Machine-learning estimates, not calculations

| Compound | Space group | System | Functional | Remark | Result |
|---|---|---|---|---|---|
| β-Si3N4 | P6_3/m | defect pair of substitutional C on the Si site and vanadium in an interstitial position | surrogate HSE | shallow levels aren't counted | (2-/3-) thermodynamic transition level above the valence band edge 4.67 eV |
| monoclinic HfO2 | - | Nb_Hf-Zr_Hf pair | ML-HSE06 | shallow levels aren't counted | E(+1/0) − E_VBM 3.75 eV |
| InGaZnO4 | P2/m | Sc on In's site next to interstitial O, an ordered alloy | ML-estimated HSE06 | - | association energy for Sc_In(0) + O_i(0) → Sc_In–O_i(0) 0.33 eV |
| bulk 2H-WS2 | - | Mo on the W sublattice and a single Ca atom replacing W on neighbouring sites | estimated HSE06 | - | binding energy (positive if they attract) (between neutral defects) 0.07 eV |